- BiRu/ZrO₂ gate stack, with 2 O/nm² at the interface: ML-DFT (r2SCAN) (remark: a learned potential made the glass; this method failed a lab check) effective work function 4.61 eV
- largely disordered Cr₃Zr/Al₂O₃ gate stack, with 7 O/nm² at the interface: ML-DFT (r2SCAN) (remark: a learned potential made the glass; this method failed a lab check) effective work function 3.94 eV
- Zr₃Sn/SiO₂ gate stack: ML-DFT (r2SCAN) (remark: a learned potential made the glass; this method failed a lab check) effective work function 3.95 eV
- Sb₃Co/HfO₂ gate stack: ML-DFT (r2SCAN) (remark: a learned potential made the glass; this method failed a lab check) effective work function 4.73 eV
- Au₃Pt/ZrO₂ gate stack, with 7 O/nm² at the interface: ML-DFT (r2SCAN) (remark: a learned potential made the glass; this method failed a lab check) effective work function 6.26 eV
- crystalline Hf₃RuC₄/Al₂O₃ gate stack: ML-DFT (r2SCAN) (remark: a learned potential made the glass; this method failed a lab check) effective work function 4.20 eV
- crystalline NbAlN₂/ZrO₂ gate stack, with 7 O/nm² at the interface: ML-DFT (r2SCAN) (remark: a learned potential made the glass; this method failed a lab check) effective work function 4.42 eV
- crystalline TaVN₂/Al₂O₃ gate stack: ML-DFT (r2SCAN) (remark: a learned potential made the glass; this method failed a lab check) effective work function 3.42 eV
- PtMo on amorphous HfO2: ML-DFT (r2SCAN) (remark: a learned potential made the glass; this method failed a lab check) effective work function 4.34 eV
- crystalline LaN/Al₂O₃ gate stack: ML-DFT (r2SCAN) (remark: a learned potential made the glass; this method failed a lab check) effective work function 3.54 eV
- crystalline Hf₃WN₄/ZrO₂ gate stack, with 2 O/nm² at the interface: ML-DFT (r2SCAN) (remark: a learned potential made the glass; this method failed a lab check) effective work function 3.59 eV
- crystalline NiTa on amorphous Al2O3: ML-DFT (r2SCAN) (remark: a learned potential made the glass; this method failed a lab check) effective work function 4.10 eV
- RuRe/HfO₂ gate stack: ML-DFT (r2SCAN) (remark: a learned potential made the glass; this method failed a lab check) effective work function 4.27 eV
- crystalline MoAlN₂/ZrO₂ gate stack: ML-DFT (r2SCAN) (remark: a learned potential made the glass; this method failed a lab check) effective work function 3.65 eV
- largely disordered Sr/SiO₂ gate stack: ML-DFT (r2SCAN) (remark: a learned potential made the glass; this method failed a lab check) effective work function 2.82 eV
- CuZr on amorphous ZrO2: ML-DFT (r2SCAN) (remark: a learned potential made the glass; this method failed a lab check) effective work function 3.72 eV
- LuZr on amorphous SiO2: ML-DFT (r2SCAN) (remark: a learned potential made the glass; this method failed a lab check) effective work function 3.34 eV
- crystalline OsCd on amorphous Al2O3: ML-DFT (r2SCAN) (remark: a learned potential made the glass; this method failed a lab check) effective work function 4.32 eV
- Zr3W on amorphous HfO2 with 7 O/nm² between them: ML-DFT (r2SCAN) (remark: a learned potential made the glass; this method failed a lab check) effective work function 3.47 eV
- crystalline NbZrN₂/ZrO₂ gate stack, with 2 O/nm² at the interface: ML-DFT (r2SCAN) (remark: a learned potential made the glass; this method failed a lab check) effective work function 3.95 eV
- crystalline NbAlN₂/HfO₂ gate stack: ML-DFT (r2SCAN) (remark: a learned potential made the glass; this method failed a lab check) effective work function 3.92 eV
- crystalline Mo₃TaC₄/HfO₂ gate stack, with 2 O/nm² at the interface: ML-DFT (r2SCAN) (remark: a learned potential made the glass; this method failed a lab check) effective work function 4.40 eV
- Bi₃Ga/SiO₂ gate stack: ML-DFT (r2SCAN) (remark: a learned potential made the glass; this method failed a lab check) effective work function 4.07 eV
- Al3Ca on amorphous SiO2: ML-DFT (r2SCAN) (remark: a learned potential made the glass; this method failed a lab check) effective work function 3.13 eV
- PdLa on amorphous ZrO2: ML-DFT (r2SCAN) (remark: a learned potential made the glass; this method failed a lab check) effective work function 3.58 eV
- CoZr/HfSiO₄ gate stack: ML-DFT (r2SCAN) (remark: a learned potential made the glass; this method failed a lab check) effective work function 3.87 eV
- crystalline MoZrC₂/ZrO₂ gate stack: ML-DFT (r2SCAN) (remark: a learned potential made the glass; this method failed a lab check) effective work function 4.03 eV
- crystalline Hf₃ScC₄/HfO₂ gate stack: ML-DFT (r2SCAN) (remark: a learned potential made the glass; this method failed a lab check) effective work function 3.65 eV
- Y₃Hf/Al₂O₃ gate stack: ML-DFT (r2SCAN) (remark: a learned potential made the glass; this method failed a lab check) effective work function 3.41 eV
- crystalline HfWC2 on amorphous SiO2: ML-DFT (r2SCAN) (remark: a learned potential made the glass; this method failed a lab check) effective work function 3.88 eV
- AgPt on amorphous HfSiO4: ML-DFT (r2SCAN) (remark: a learned potential made the glass; this method failed a lab check) effective work function 4.49 eV
- crystalline ZrC/HfSiO₄ gate stack: ML-DFT (r2SCAN) (remark: a learned potential made the glass; this method failed a lab check) effective work function 4.57 eV